Formula; Space group; Method; Result
Ca3O7Sn2; Cmc21; ML-HSE06; high-frequency dielectric constant ε_∞ 3.56
Ag6BrF3O7W2; P3m1; ML-HSE06; high-frequency dielectric constant ε_∞ 3.88
Na2P2S6; P21/m; ML-HSE06; high-frequency dielectric constant ε_∞ 3.78
Cs2F7KTl4; P4212; ML-r²SCAN; high-frequency dielectric constant ε_∞ 3.12
yttrium metaborate (YB3O6); C2/c; ML-r2SCAN+U and HSE06; high-frequency dielectric constant ε_∞ 2.94
Nb2O11W2; P-1; ML-HSEsol; high-frequency dielectric constant ε_∞ 4.84
HfMnO6Pt; P-31c; ML-r2SCAN+U and HSE06; high-frequency dielectric constant ε_∞ 6.99
FrO3Sb; C2/m; ML-r²SCAN; high-frequency dielectric constant ε_∞ 3.32
As2BiNaS2Se3; P3; ML-r²SCAN; r2SCAN high-frequency relative permittivity 8.9
indium oxyfluoride (InOF); Fddd; ML-HSE06; high-frequency dielectric constant ε_∞ 3.33
Cs3SrCa2As3O9; P-1; ML-r²SCAN; high-frequency dielectric constant ε_∞ 3.10
MoNaO6Te; P-31c; ML-r2SCAN and HSE06; high-frequency dielectric constant ε_∞ 3.88
Na3O4Os; P2/c; ML-r²SCAN; high-frequency dielectric constant ε_∞ 4.16
Ba2FeO6Y; Fm-3m; ML-HSE06; high-frequency dielectric constant ε_∞ 5.66
Li2NbVS4; P-6m2; ML-r²SCAN; r2SCAN high-frequency relative permittivity 12.6
S3Se3Zr2; Pm; ML-r2SCAN and r2SCAN+rVV10; high-frequency dielectric constant ε_∞ 8.01